Properties predicted by machine learning for materials that may not exist (not calculations)

crystal  space group  functional  remark  result
crystalline Nb3TiN4 on an amorphous Al2O3 substrate  -  ML-r2SCAN  a learned potential made the glass; this method failed a lab check  effective work function 3.77 eV
GeSiB2Sb4O13  P21  ML-HSE06  without LO-TO splitting  maximum zone-center phonon frequency (no LO-TO splitting) 1418 cm^-1
amorphous Si87Co13 oxide  -  ML-r2SCAN+rVV10  a learned potential made the glass  elastic modulus (E) 66 GPa
Sm/AlGaAs2(001) Schottky junction  -  ML-r2SCAN with HSE06 band edges  this method failed a lab check; 4f levels left out  n-type Schottky barrier 0.43 eV